Neural-network predictions for known or invented materials:

- C2H12Cl2N8O10Sr (P-1, #2): ML-r2SCAN+rVV10 average electron effective mass 1.83 m_0
- SnTiInCl6 (C2, #5): ML-r2SCAN+U+rVV10 average electron effective mass 8.5 m_0
- MgYLaO4 (P21/c, #14): ML-r2SCAN+rVV10 average electron effective mass 1.02 m_0
- NpKH2Cl8 (P-1, #2): ML-r2SCAN+rVV10 average electron effective mass 19.2 m_0